ScP on c-BN(001) | ML-DFT-r2SCAN | interface energy 3.50 J/m²
CdS(0001) contacted by ZrC | ML-DFT-r2SCAN | interface energy -0.67 J/m²
O-terminated diamond(110) contacted by WB | ML-DFT-r2SCAN | interface energy -0.24 J/m²
GaAs(110) contacted by Re | ML-DFT-r2SCAN | interface energy 1.56 J/m²
InP(001) contacted by Cr3Ga | ML-DFT-r2SCAN | interface energy 1.14 J/m²
Yb3Si5 on 3C-SiC(001) | ML-DFT-r2SCAN | interface energy 2.03 J/m²
SiGe(110) contacted by RhSn | ML-DFT-r2SCAN | interface energy 0.37 J/m²
Ge(001) contacted by Hf | ML-DFT-r2SCAN | interface energy -0.94 J/m²
F-terminated diamond(001) contacted by NiAs2 | ML-DFT-r2SCAN | interface energy -2.92 J/m²
GaN(000-1) contacted by PdSi | ML-DFT-r2SCAN | interface energy 1.17 J/m²
H-terminated diamond(001) contacted by Ti3Ga | ML-DFT-r2SCAN | interface energy 2.01 J/m²
GaAs(110) contacted by V2C | ML-DFT-r2SCAN | interface energy 1.56 J/m²